# Approximate values from a learned model for possibly hypothetical materials (not simulated directly)

formula & theory & remark & mass density [g/cm^3] \\
\hline
amorphous 58.2Al2O3·26.2ZnO·5.7Ga2O3·9.8SnO2 & ML-r2SCAN+rVV10 & a learned potential made the glass & 3.9 \\
amorphous 60.1CaO·28Nb2O5·11.9Lu2O3 & ML-r2SCAN+rVV10 & a learned potential made the glass & 4.8 \\
amorphous 80ZnO·11.1Ga2O3·8.9SnO2 & ML-r2SCAN+rVV10 & a learned potential made the glass & 5.6 \\
amorphous Zn59In35Ga6 oxide & ML-r2SCAN+rVV10 & a learned potential made the glass & 6.1 \\